# Approximate values from a learned model for real and hypothetical materials (not first-principles results)

Calculations on monoclinic Ca₂V₃CdSeF₁₀ (P2₁) with ML-r2SCAN+U (remark: without LO-TO splitting) yield an ω_max(Γ) of 466 1/cm.

With ML-r2SCAN+rVV10, we obtain for tetragonal ordered Sr₃.₅Ca₀.₅TeAs₇ (P4₁2₁2) (remark: without LO-TO splitting) an ω_max(Γ) of 251 1/cm.

With ML-r²SCAN, we obtain for La2Y3Sn4 (P21/c) (remark: without LO-TO splitting) an ω_max(Γ) of 174 1/cm.

Calculations on orthorhombic ZrRhGe (Pnma) with ML-r²SCAN (remark: without LO-TO splitting) yield an ω_max(Γ) of 267 1/cm.

Calculations on trigonal Sr₃Nb₆F₂₀ (P3̄m1) with ML-r²SCAN (remark: without LO-TO splitting) yield an ω_max(Γ) of 589 1/cm.

Calculations on triclinic Ta₁₂Fe₃₁Si₂₂Rh₁₂ (P1̄) with ML-r²SCAN (remark: without LO-TO splitting) yield an ω_max(Γ) of 452 1/cm.

Calculations on C12H16AgInF4P4O2 (P-4) with ML-r2SCAN+rVV10 (remark: without LO-TO splitting) yield an ω_max(Γ) of 3193 1/cm.

With ML-r²SCAN, we obtain for orthorhombic TlFeF₃ (Cmcm) (remark: without LO-TO splitting) an ω_max(Γ) of 432 1/cm.

With ML-PBE0, we obtain for tetragonal In₃Bi₃S₄I₂O₄ (P4/nmm) (remark: without LO-TO splitting) an ω_max(Γ) of 593 1/cm.

Calculations on tetragonal La₃ZrSc₂Ti₃ (I4̄m2) with ML-r²SCAN (remark: without LO-TO splitting) yield an ω_max(Γ) of 218 1/cm.

Calculations on orthorhombic Cs₂RbOCl (Pmmn) with ML-r²SCAN (remark: without LO-TO splitting) yield an ω_max(Γ) of 295 1/cm.

With ML-HSE, we obtain for monoclinic Al₂Ga₂Ni₃O₉ (C2/m) (remark: without LO-TO splitting) an ω_max(Γ) of 783 1/cm.